Surrogate-model predictions

Compound; Space group; Case; Theory; Remark; Result
wurtzite GaN; P63mc; Cu_Ga-Sc_Ga complex; ML-HSE06; shallow levels aren't counted; transition level above valence band (0/-1) 0.71 eV
silicon; -; Cl at an interstitial site directly beside the K interstitial; ML-estimated HSE06; shallow levels aren't counted; ε(+1/0) referenced to the valence band edge 0.91 eV
Hf0.5Zr0.5O2 in hafnia's polar orthorhombic form, with Hf and Zr in alternate (001) planes; -; nearest-neighbor pair of interstitial chromium and substitutional carbon on the oxygen sublattice; surrogate HSE06; shallow levels aren't counted; ε(+4/+2) − E_V 2.51 eV
alpha-quartz SiO2; -; interstitial F next to a Li_i interstitial; ML-estimated HSE06; shallow levels aren't counted; 0/-2 level, VBM-referenced 7.61 eV